Crystal & Symmetry & Method & Result \\
\hline
MgGa2Bi2Pd10C8 & Cmcm & ML-r²SCAN & R at λ = 650 nm 51.6 % \\
La3Ni4Ga4 & Immm, no. 71 & ML-r²SCAN & DOS spin polarization at EF 1 % \\
YCo2As2 & P4/nmm, no. 129 & ML-r²SCAN & Drude plasma energy (maximum over directions) 4.43 eV \\
(100)-oriented ordered ZnSn0.5Ge0.5O2 surface & Pmn21, no. 31 & ML-r²SCAN & energy of filled surface states above the top of the valence band 0.150 eV \\